amorphous C69Al20Mg11 oxide | ML-r2SCAN with HSE06's shift (remark: a learned potential made the glass; this method failed a lab check) | predicted Tauc gap energy ET 6.57 eV
a-La0.61Hf0.2Zr0.19O1.7 | ML-r2SCAN with HSE06's shift (remark: a learned potential made the glass; this method failed a lab check) | predicted Tauc gap energy ET 5.22 eV
a-Zn0.46Zr0.22Ta0.2Ge0.12O1.64 | ML-r2SCAN with HSE06's shift (remark: a learned potential made the glass; this method failed a lab check) | predicted Tauc gap energy ET 4.60 eV
a-Zn0.63Ge0.21W0.16O1.53 | ML-r2SCAN with HSE06's shift (remark: a learned potential made the glass; this method failed a lab check) | predicted Tauc gap energy ET 3.79 eV
a-Na0.96Sc0.04O0.54 | ML-r2SCAN with HSE06's shift (remark: a learned potential made the glass; this method failed a lab check) | predicted Tauc gap energy ET 2.88 eV
a-Sb0.63S0.3Ge0.07 | ML-r2SCAN with HSE06's shift (remark: a learned potential made the glass; this method failed a lab check) | predicted Tauc gap energy ET 0.37 eV
amorphous titanium aluminum oxynitride (Al/(Ti+Al) = 0.07, N/(N+O) = 0.07) | ML-r2SCAN with HSE06's shift (remark: a learned potential made the glass; this method failed a lab check) | predicted Tauc gap energy ET 3.68 eV
amorphous Si37Sb49Se14 | ML-r2SCAN with HSE06's shift (remark: a learned potential made the glass; this method failed a lab check) | predicted Tauc gap energy ET 0.46 eV
a-Hf0.72Ta0.28O2.14 | ML-r2SCAN with HSE06's shift (remark: a learned potential made the glass; this method failed a lab check) | predicted Tauc gap energy ET 4.94 eV
a-Ge0.46Ti0.36Si0.18O2 | ML-r2SCAN with HSE06's shift (remark: a learned potential made the glass; this method failed a lab check) | predicted Tauc gap energy ET 4.69 eV
amorphous germanium-antimony-tellurium-selenium (11 at.% Ge, 22 at.% Sb, 30 at.% Te and 37 at.% Se) | ML-r2SCAN with HSE06's shift (remark: a learned potential made the glass; this method failed a lab check) | predicted Tauc gap energy ET 1.04 eV
a-Al0.62Hf0.21Na0.12Ge0.05O1.51 | ML-r2SCAN with HSE06's shift (remark: a learned potential made the glass; this method failed a lab check) | predicted Tauc gap energy ET 5.61 eV
a-Te0.68Ga0.19Si0.13 | ML-r2SCAN with HSE06's shift (remark: a learned potential made the glass; this method failed a lab check) | predicted Tauc gap energy ET 0.84 eV
a-Al0.63Ti0.37O1.69 | ML-r2SCAN with HSE06's shift (remark: a learned potential made the glass; this method failed a lab check) | predicted Tauc gap energy ET 4.27 eV
a-Zn0.43Sn0.24Ge0.21W0.12O1.69 | ML-r2SCAN with HSE06's shift (remark: a learned potential made the glass; this method failed a lab check) | predicted Tauc gap energy ET 3.42 eV
a-Si0.53Sr0.36Zn0.11O1.53 | ML-r2SCAN with HSE06's shift (remark: a learned potential made the glass; this method failed a lab check) | predicted Tauc gap energy ET 5.38 eV
amorphous As28Zn12Te36Se24 | ML-r2SCAN with HSE06's shift (remark: a learned potential made the glass; this method failed a lab check) | predicted Tauc gap energy ET 0.93 eV
a-S0.5Te0.44Ge0.06 | ML-r2SCAN with HSE06's shift (remark: a learned potential made the glass; this method failed a lab check) | predicted Tauc gap energy ET 0.84 eV
amorphous Ge18Sb24Te47S11 | ML-r2SCAN with HSE06's shift (remark: a learned potential made the glass; this method failed a lab check) | predicted Tauc gap energy ET 0.67 eV
a-Al0.56Lu0.3La0.14O1.5 | ML-r2SCAN with HSE06's shift (remark: a learned potential made the glass; this method failed a lab check) | predicted Tauc gap energy ET 5.82 eV
amorphous Sb9Ge3S88 | ML-r2SCAN with HSE06's shift (remark: a learned potential made the glass; this method failed a lab check) | predicted Tauc gap energy ET 2.14 eV
amorphous Si58B30Al10Y2 oxide | ML-r2SCAN with HSE06's shift (remark: a learned potential made the glass; this method failed a lab check) | predicted Tauc gap energy ET 7.34 eV
a-Ti0.65Hf0.18Al0.17O1.92 | ML-r2SCAN with HSE06's shift (remark: a learned potential made the glass; this method failed a lab check) | predicted Tauc gap energy ET 4.12 eV
amorphous Si75Al16Ni9 oxide | ML-r2SCAN with HSE06's shift (remark: a learned potential made the glass; this method failed a lab check) | predicted Tauc gap energy ET 5.59 eV